Surrogate-model predictions

## quartz (silica) in P3₂21, Cuᵢ–Naᵢ center
ML-estimated HSE06 hybrid DFT results
remark: shallow levels aren't counted
transition level above valence band (0/-2): 7.69 eV

## diamond cubic Si in Fd-3m, Al on Si's site next to interstitial Mn
ML-predicted HSE06 hybrid DFT results
remark: shallow levels aren't counted
transition level above valence band (+1/0): 0.88 eV

## gallium nitride, C_Ga–Cuᵢ center
ML-estimated HSE06 hybrid DFT results
remark: shallow levels aren't counted
transition level above valence band (+2/0): 2.13 eV

## ceria (CeO₂), Al_Ce–Re_Ce center
surrogate HSE06 hybrid DFT results
remark: shallow levels aren't counted
transition level above valence band (+4/+3): 0.56 eV

## rhombohedral LaAlO3 in R-3c, Cl on O's site next to Zn on La's site
ML-predicted HSE06 hybrid DFT results
remark: shallow levels aren't counted
transition level above valence band (+1/0): 0.46 eV

## corundum (alumina), V_O–Liᵢ center
ML-estimated HSE06 hybrid DFT results
remark: shallow levels aren't counted
transition level above valence band (0/-1): 7.37 eV

## m-hafnium oxide, Cu_Hf–Liᵢ center
ML-estimated HSE06 hybrid DFT results
remark: shallow levels aren't counted
transition level above valence band (+2/+1): 0.15 eV

## 4H-SiC in P63mc, Mg on Si's site next to interstitial Cu
ML-predicted HSE06 hybrid DFT results
remark: shallow levels aren't counted
transition level above valence band (0/-1): 0.77 eV

## ordered Hf₀.₅Zr₀.₅O₂ in Pc, Al_Hf–Te_O center, ordered alloy structure
estimated HSE06 hybrid DFT results
remark: shallow levels aren't counted
transition level above valence band (+1/-1): 2.36 eV

## cubic scandium oxide, Ca_Sc–Fᵢ center
ML-predicted HSE06 hybrid DFT results
remark: shallow levels aren't counted
transition level above valence band (-1/-2): 1.64 eV

## h-boron nitride, Sr_B–Zr_B center
estimated HSE06 hybrid DFT results
remark: shallow levels aren't counted
transition level above valence band (-1/-2): 5.13 eV

## zinc-blende ZnS in F4̄3m, Y_Zn–Y_Zn center
ML-HSE06 hybrid DFT results
remark: shallow levels aren't counted
transition level above valence band (+2/0): 2.66 eV